According to ML-r2SCAN meta-GGA, Sr4Li3Pd (P4/mmm, no. 123) has an interband ε2 (3 eV) of 3.31. At the ML-r2SCAN meta-GGA level, Ti12AgIn3 (C2221, no. 20) shows a density of 5.97 g/cm³. At the ML-r2SCAN meta-GGA level, CaAlBi (Pnma, no. 62) shows a reflectance (650 nm) of 50.0 %. According to ML-HSE06 + spin-orbit coupling, Zn0.8125Cd0.0625Mg0.125Te/Hg0.0625Zn0.8125Cd0.125Te on GaSb(001) has a predicted second layer's gap of 1.64 eV.